# A fitted model's guesses for real and hypothetical materials (not first-principles results)

When tetragonal Th-Co-Ag-Ga compound ThCoAgGa2 (#129) is calculated with ML-r²SCAN, the shear modulus is 42 GPa.